{"formula": "gamma-brass In4Cu9", "xc": "ML-r2SCAN+rVV10", "⟨ε_2^inter⟩ (800–2500 nm)": 60.0}
{"formula": "Al8Sc3Y", "sg": "P3m1, trigonal", "xc": "ML-r2SCAN", "⟨ε_2^inter⟩ (800–2500 nm)": 35.5}
{"formula": "Hf3P", "sg": "P42/n", "xc": "ML-r2SCAN", "⟨ε_2^inter⟩ (800–2500 nm)": 39.7}
{"formula": "Al8Ag3Ca3", "sg": "C2/m, monoclinic", "xc": "ML-r2SCAN", "⟨ε_2^inter⟩ (800–2500 nm)": 43.3}
{"formula": "AgCu2La3", "sg": "P4/mmm, tetragonal", "xc": "ML-r2SCAN", "⟨ε_2^inter⟩ (800–2500 nm)": 22.9}
{"formula": "CaAgRh", "sg": "Pnma", "xc": "ML-r2SCAN", "⟨ε_2^inter⟩ (800–2500 nm)": 32.7}
{"formula": "Co4TlMg13", "sg": "P-1, triclinic", "xc": "ML-r2SCAN", "⟨ε_2^inter⟩ (800–2500 nm)": 45.6}
{"formula": "Ca2BiZrP4", "sg": "P2/m", "xc": "ML-r2SCAN", "⟨ε_2^inter⟩ (800–2500 nm)": 12.4}
{"formula": "Cu3Zn11Al2Y5", "sg": "Imm2, orthorhombic", "xc": "ML-r2SCAN", "⟨ε_2^inter⟩ (800–2500 nm)": 44.6}
{"formula": "Pt6La2SiH", "sg": "I4mm, tetragonal", "xc": "ML-r2SCAN", "⟨ε_2^inter⟩ (800–2500 nm)": 33.1}
{"formula": "Se6Mn2Pt", "sg": "P-31m", "xc": "ML-r2SCAN+rVV10", "⟨ε_2^inter⟩ (800–2500 nm)": 14.5}
{"formula": "PdIn2Sb2", "sg": "C2/m, monoclinic", "xc": "ML-r2SCAN+rVV10", "⟨ε_2^inter⟩ (800–2500 nm)": 49.0}
{"formula": "BeMg2", "sg": "C2/m, monoclinic", "xc": "ML-r2SCAN", "⟨ε_2^inter⟩ (800–2500 nm)": 64.3}
{"formula": "NdAg2Si2", "sg": "I4/mmm", "xc": "ML-r2SCAN", "⟨ε_2^inter⟩ (800–2500 nm)": 24.0}
{"formula": "AuPd2Be", "sg": "R-3m, rhombohedral", "xc": "ML-r2SCAN", "⟨ε_2^inter⟩ (800–2500 nm)": 25.7}
{"formula": "InAgSr", "sg": "P2_1/c, monoclinic", "xc": "ML-r2SCAN", "⟨ε_2^inter⟩ (800–2500 nm)": 40.8}
{"formula": "YPt2RhHf4", "sg": "R-3m", "xc": "ML-r2SCAN", "⟨ε_2^inter⟩ (800–2500 nm)": 38.9}
{"formula": "Cr2Ge3O10", "sg": "Cm, monoclinic", "xc": "ML-r2SCAN", "⟨ε_2^inter⟩ (800–2500 nm)": 4.4}
{"formula": "Mg15Sc5AlCdIr6", "sg": "Immm", "xc": "ML-r2SCAN", "⟨ε_2^inter⟩ (800–2500 nm)": 42.3}
{"formula": "NbTiLa3Ca3C8", "sg": "Cmmm, orthorhombic", "xc": "ML-r2SCAN", "⟨ε_2^inter⟩ (800–2500 nm)": 20.2}
{"formula": "Ca14Zr5Cu3Si7Pd42", "sg": "R-3m, rhombohedral", "xc": "ML-r2SCAN", "⟨ε_2^inter⟩ (800–2500 nm)": 38.9}
{"formula": "Ga2CuCo4Y", "sg": "P4/mmm, tetragonal", "xc": "ML-r2SCAN", "⟨ε_2^inter⟩ (800–2500 nm)": 35.8}
{"formula": "AgMgBaSr", "sg": "F-43m, cubic", "xc": "ML-r2SCAN", "⟨ε_2^inter⟩ (800–2500 nm)": 17.8}
{"formula": "Sc5La3S8", "sg": "R-3m, rhombohedral", "xc": "ML-r2SCAN", "⟨ε_2^inter⟩ (800–2500 nm)": 4.2}